Neural-network predictions for possibly hypothetical materials:

Formula, Symmetry, System, Theory, Remark, Result
Na2YSbSe4, P2/m, -, ML-r²SCAN+rVV10, -, electron effective mass 0.3 mₑ
lanthanum(111)–orthorhombic perovskite-type calcium zirconate (001) interface, -, -, ML-r²SCAN+rVV10 with HSE06 band edges, -, n-SBH 0.8 eV
O4SrY2, "Cmcm, #63", "hydrogen in an interstitial position, at the allowed chemical potentials that minimize its formation energy", ML-r²SCAN with HSE06 band edges, further charges may be stable, ΔHf (EF = E_VBM + Eg/2) 0.2 eV
amorphous Ge55S39Te6, -, -, ML-r²SCAN+rVV10, a learned potential made the glass, Young's modulus (Y) 40 GPa
Sb, "Imm2, #44", (051) facet, an ML model of the study of adsorption in HSE06+D4 (starting from r²SCAN's structures), -, H adsorption energy (HSE06+D4) 0.4 eV
"interface of β-Al1.5In0.5O3 with β-Ga2O3, strained to β-Al1.5In0.5O3 (−201)", -, -, an ML model of a dielectric-dependent hybrid with spin–orbit coupling, this method failed a lab check, Ec(second layer) - Ec(first layer) -1.0 eV
Cd2SeTe(001)–V3Sn interface, -, -, ML-r²SCAN with HSE06 band edges, this method failed a lab check, n-SBH 0.1 eV
Mg5SSe3Te, "P3m1, #156", -, ML-DFT (r2SCAN), -, electronic dielectric permittivity εel (r2SCAN meta-GGA) 4.5
Pt5Si3, P6122, (21-30) surface, ML-DFT (r2SCAN), -, E_ads(N) from r2SCAN 0.1 eV
tantalum nitride (110)/monolayer bismuth oxybromide contact, -, -, ML-r²SCAN+rVV10 with HSE06 band edges, this method failed a lab check, n-SBH -0.5 eV
PO(OH), Pmn21, (010) surface, ML-r²SCAN+U, -, ionization potential 7.8 eV
Ca2MgO8P2, "C2/m, #12", -, an ML model of an optimally tuned hybrid with spin-orbit coupling, -, predicted band gap Eg 8.9 eV
Al3Sc(111) on Ta-ended TaN(0001) (ε-TaN structure), -, -, ML-r²SCAN+rVV10, this method failed a lab check, work of separation (WoS) 4.5 J m⁻²
CaPtTeO6, P-31c, -, ML-r²SCAN+rVV10, -, predicted band gap Eg 2.8 eV
BrInSe, "R3m, #160", -, ML-HSE06+D3, without LO-TO splitting, maximum zone-center phonon frequency (no LO-TO splitting) 219 1/cm
CoMn5Ru6, "Cmmm, #65", -, ML-DFT (r2SCAN), -, unscreened plasma frequency 3.7 eV
monolayer SnS2 on Pb(110), -, -, ML-r²SCAN+rVV10 with HSE06 band edges, this method failed a lab check, n-SBH 0.2 eV
Ge4MnPt3Sr2, "P-4m2, #115", -, ML-DFT (r2SCAN), -, unscreened plasma frequency 3.6 eV
BFe2GaO5, "Pbam, #55", "boron vacancy diffusion, ion charge: 1, path: the easiest", ML-HSE06 on a learned potential's paths, -, migration energy ΔEm 1.7 eV
Co3MoNb7Os9, "P4/mmm, #123", -, ML-DFT (r2SCAN), -, formation energy -0.2 eV/atom
amorphous Ta0.65Zr0.31B0.04O2.31, -, -, ML-r²SCAN+rVV10, a learned potential made the glass, energy of formation -3.2 eV/atom
monolayer tungsten diselenide covered by a-Si0.7Ti0.3O2, -, -, ML-r²SCAN with hybrid band edges, a learned potential made the glass; this method failed a lab check, conduction band offset (insulator relative to the semiconductor) 0.7 eV
rhenium(0001)/monolayer indium monoselenide contact, -, -, ML-r²SCAN+rVV10, -, Wad (unrelaxed) 2.3 J m⁻²
amorphous Ca0.44Si0.27Sb0.19Se0.1, -, -, ML-r²SCAN+rVV10, a learned potential made the glass, Young's modulus (Y) 44 GPa
stack with a mixed oxide of neodymium (75%) and tantalum (25%) between amorphous SiO2 and amorphous HfO2, -, -, ML-DFT (r2SCAN), a learned potential made the glass; this method failed a lab check; the HfO2 is largely crystalline, ΔVT -0.43 V
K2NpPd2Se4, "C2/m, #12", -, ML-hybrid DFT (HSE06), -, predicted band gap Eg 0.0 eV
Ag8Cd8CsRb7S16, "P2_12_12_1, #19", T = 300 K, ML-r²SCAN+rVV10, -, lattice thermal conductivity κ_pure of isotopically pure material 0.3 W/m·K
CdMg14Sn, "P-6m2, #187", (20-25) facet, ML-DFT (r2SCAN), -, work function φ 3.8 eV
SbF3, R-3c, -, ML-DFT (r2SCAN), -, static relative permittivity 21
FeGa5, "Cmmm, #65", (131) facet, ML-DFT (r2SCAN), -, adsorption energy of H2O calculated with the r²SCAN functional -0.4 eV
CS2Y6, "C2/m, #12", -, ML-r²SCAN+rVV10, -, unscreened plasma frequency 2.2 eV
Ca3Ge3H11La2Ni5, "P-3m1, #164", -, ML-DFT (r2SCAN), -, predicted band gap Eg 0.0 eV